Al2S3 (dialuminum trisulfide) (No. 169), Al self-interstitial, at the chemical potential limit most favorable to the defect
functional: ML-r²SCAN with HSE06 band edges
remark: further charges may be stable
energy of formation for net charge 0 with the electron chemical potential at the VBM: 3.33 eV